Estimates, from a fitted model

ML-estimated fundamental band gap [eV]
SnSe0.95S0.05, 0.9
Na6SeI4, 3.7
Mn$_3$ZnTe$_2$Cl$_4$, 3.1
Na$_{0.3}$Rb$_{0.7}$Br, 6.8
Rb$_2$As$_2$S$_6$Ge, 2.2
Mo$_{0.08}$W$_{0.92}$S$_{1.44}$Se$_{0.56}$, 1.9
Sr2.95MgTa2Cd0.05O9, 4.5
Cd$_{0.94}$Hg$_{0.06}$S, 2.2
CuHgSbSe3, 0.9
HgTe2, 0.8
RbCd4Al5Te12, 2.2
cubic NaNbTeO$_6$ (Fd$\bar{3}$m, cubic), 3.2
cesium orthoborate, 3.8
H$_{16}$IrO$_8$F$_4$, 2.9
RbMgAsO$_4$, 5.5
SbITeSe$_2$, 1.2
H2C1.2Tl0.8O, 3.3
rhombohedral CsGe$_{0.99}$Te$_{0.01}$I$_3$ (R3m, rhombohedral), 1.6
orthorhombic LiInS$_{0.8}$Se$_{1.2}$ (Pna2$_1$, orthorhombic), 3.0
TlAsSe₀.₁₂S₁.₈₈, 2.0
Cu$_{1.99}$Zn$_{1.03}$Sn$_{0.9405}$Ge$_{0.0495}$Se$_4$, 1.0
AgGaSnS$_4$, 2.4
K2Cd3(SeO3)4, 4.7
Cs$_2$Ag$_3$Sb$_4$I$_3$Br$_{14}$, 2.3